A fitted model's guesses for possibly hypothetical materials (not first-principles results).

When GaAsO₄(0001) deposited on MgB₇(001) is calculated with ML-r²SCAN+rVV10 (remark: this method failed a lab check), the work of separation W_sep is 2.90 J m⁻².

We ran ML-r²SCAN+rVV10 on AlN(112̄0) deposited on ScGe₂(010) (remark: this method failed a lab check) and found that its work of separation W_sep is 2.45 J m⁻².

We ran ML-r²SCAN+rVV10 on CsPbF₃(110) deposited on SrPd₂(100) (remark: this method failed a lab check) and found that its work of separation W_sep is 1.20 J m⁻².

When I4/m Ti4O5(101) on Pm-3m BaZrO3(110) is calculated with ML-r²SCAN+rVV10 (remark: this method failed a lab check), the work of separation W_sep is 2.31 J m⁻².

We ran ML-r²SCAN+rVV10 on BaMoO₃(100) deposited on NbSi₂(0001) (remark: this method failed a lab check) and found that its work of separation W_sep is 2.47 J m⁻².

When Cmce LaOS(110) on I-42d CuInS2(101) is calculated with ML-r²SCAN+rVV10 (remark: this method failed a lab check), the work of separation W_sep is 0.80 J m⁻².

When Ti₈C₅(011̄2) deposited on CuAlS₂(110) is calculated with ML-r²SCAN+rVV10 (remark: this method failed a lab check), the work of separation W_sep is 1.92 J m⁻².

We ran ML-r²SCAN+rVV10 on P4/mmm TiAl(110) on Pnma MgB4(001), fit 2 (remark: this method failed a lab check) and found that its work of separation W_sep is 3.07 J m⁻².

When YI₃(0001) deposited on RbLuO₂(101̄4), lattice match 2 is calculated with ML-r²SCAN+rVV10 (remark: this method failed a lab check), the work of separation W_sep is 0.22 J m⁻².

We ran ML-r²SCAN+rVV10 on Fm-3m LaMg3(111) on I4/mmm K2MgH4(001) (remark: this method failed a lab check) and found that its work of separation W_sep is 0.52 J m⁻².

We ran ML-r²SCAN+rVV10 on HfIr₃(100) deposited on Be₂C(111) (remark: this method failed a lab check) and found that its work of separation W_sep is 2.82 J m⁻².

We ran ML-r²SCAN+rVV10 on Ca₄Al₆O₁₃(100) deposited on MgWO₄(111̄) (remark: this method failed a lab check) and found that its work of separation W_sep is 1.10 J m⁻².

We ran ML-r²SCAN+rVV10 on TaC(100) deposited on AgGaTe₂(110) (remark: this method failed a lab check) and found that its work of separation W_sep is 0.79 J m⁻².

When Ni(100) deposited on rhombohedral GeTe(112̄0) is calculated with ML-r²SCAN+rVV10 (remark: this method failed a lab check), the work of separation W_sep is 2.74 J m⁻².

We ran ML-r²SCAN+rVV10 on CaF₂(110) deposited on Cs₂ZrCl₆(110) (remark: this method failed a lab check) and found that its work of separation W_sep is 0.28 J m⁻².

We ran ML-r²SCAN+rVV10 on Na₂S(111) deposited on Mo₃Te₄(101̄1) (remark: this method failed a lab check) and found that its work of separation W_sep is 0.42 J m⁻².

When Bi₂O₂Se(112) deposited on FeSe₂(001) is calculated with ML-r²SCAN+rVV10 (remark: this method failed a lab check), the work of separation W_sep is 0.81 J m⁻².

We ran ML-r²SCAN+rVV10 on tetragonal MoO₂(101) deposited on B₆P(011̄2) (remark: this method failed a lab check) and found that its work of separation W_sep is 3.13 J m⁻².

We ran ML-r²SCAN+rVV10 on LuS(100) deposited on MgSiN₂(010) (remark: this method failed a lab check) and found that its work of separation W_sep is 1.56 J m⁻².

When ZrRu(110) deposited on MgF₂(100) is calculated with ML-r²SCAN+rVV10 (remark: this method failed a lab check), the work of separation W_sep is 0.93 J m⁻².

We ran ML-r²SCAN+rVV10 on Hf₂S(101̄2) deposited on Hf(0001) (remark: this method failed a lab check) and found that its work of separation W_sep is 3.65 J m⁻².

We ran ML-r²SCAN+rVV10 on cubic GeTe(110) deposited on AlAs(110) (remark: this method failed a lab check) and found that its work of separation W_sep is 0.73 J m⁻².

When KYS₂(0001) deposited on cubic SrZrO₃(100), lattice match 4 is calculated with ML-r²SCAN+rVV10 (remark: this method failed a lab check), the work of separation W_sep is 0.54 J m⁻².

When R-3m KNdS2(10-14) on Fd-3m MgSc2S4(110), fit 2 is calculated with ML-r²SCAN+rVV10 (remark: this method failed a lab check), the work of separation W_sep is 0.60 J m⁻².